Estimated by a model fitted to DFT

| Compound | Space group | Case | Functional | Result |
|---|---|---|---|---|
| c-Si | - | Cu interstitial next to the Co interstitial | ML-HSE06 | E_bind (energy cost of separating the pair) for Co_i (q = +1) + Cu_i (q = 0) ⇌ (Co_i–Cu_i) (q = +1) 0.29 eV |
| 4H-SiC | P6_3mc, hexagonal | Na interstitial next to the K interstitial | estimated HSE06 | E_bind (energy cost of separating the pair) for neutral defects 0.01 eV |